Surrogate-model predictions

estimated HSE06 run on CuAu-I ordered InGaAs2 (space group P-4m2), nearest-neighbour configuration of a single Mn atom replacing In and a single Cu atom replacing In, an ordered alloy (remark: shallow levels aren't counted) finished: -1/-2 ionization level above the VBM = 0.29 eV